{"compound": "amorphous Hf46Ge23Ba15Zr16 oxide", "method": "ML-r2SCAN with HSE06's shift", "remark": "a learned potential made the glass; this method failed a lab check", "estimated band gap energy by the Tauc method [eV]": 5.4}
{"compound": "glassy La0.48Ti0.24Zr0.18Hf0.1O1.76", "method": "ML-r2SCAN with HSE06's shift", "remark": "a learned potential made the glass; this method failed a lab check", "estimated band gap energy by the Tauc method [eV]": 4.7}
{"compound": "amorphous Al39Ba29La17Si15 oxide", "method": "ML-r2SCAN with HSE06's shift", "remark": "a learned potential made the glass; this method failed a lab check", "estimated band gap energy by the Tauc method [eV]": 5.6}
{"compound": "glassy silicon lanthanum aluminum tantalum oxynitride (La/(Si+La+Al+Ta) = 0.23, Al/(Si+La+Al+Ta) = 0.22, Ta/(Si+La+Al+Ta) = 0.17, N/(N+O) = 0.5)", "method": "ML-r2SCAN with HSE06's shift", "remark": "a learned potential made the glass; this method failed a lab check", "estimated band gap energy by the Tauc method [eV]": 3.8}
{"compound": "glassy Si0.72La0.14Mg0.07Y0.07O1.82", "method": "ML-r2SCAN with HSE06's shift", "remark": "a learned potential made the glass; this method failed a lab check", "estimated band gap energy by the Tauc method [eV]": 6.6}
{"compound": "glassy silicon titanium aluminum oxynitride (Ti/(Si+Ti+Al) = 0.13, Al/(Si+Ti+Al) = 0.09, N/(N+O) = 0.25)", "method": "ML-r2SCAN with HSE06's shift", "remark": "a learned potential made the glass; this method failed a lab check", "estimated band gap energy by the Tauc method [eV]": 3.9}
{"compound": "glassy Hf0.64Ca0.24Si0.12O1.76", "method": "ML-r2SCAN with HSE06's shift", "remark": "a learned potential made the glass; this method failed a lab check", "estimated band gap energy by the Tauc method [eV]": 5.7}
{"compound": "amorphous Te21S79", "method": "ML-r2SCAN with HSE06's shift", "remark": "a learned potential made the glass; this method failed a lab check", "estimated band gap energy by the Tauc method [eV]": 1.4}
{"compound": "amorphous Si77Co23 oxynitride with 80% N", "method": "ML-r2SCAN with HSE06's shift", "remark": "a learned potential made the glass; this method failed a lab check", "estimated band gap energy by the Tauc method [eV]": 3.7}
{"compound": "glassy In0.31Ge0.25Se0.44", "method": "ML-r2SCAN with HSE06's shift", "remark": "a learned potential made the glass; this method failed a lab check", "estimated band gap energy by the Tauc method [eV]": 0.5}
{"compound": "glassy La0.46Zr0.23Al0.21Sc0.1O1.62", "method": "ML-r2SCAN with HSE06's shift", "remark": "a learned potential made the glass; this method failed a lab check", "estimated band gap energy by the Tauc method [eV]": 5.4}
{"compound": "amorphous Zn75Ge17W8 oxide", "method": "ML-r2SCAN with HSE06's shift", "remark": "a learned potential made the glass; this method failed a lab check", "estimated band gap energy by the Tauc method [eV]": 3.2}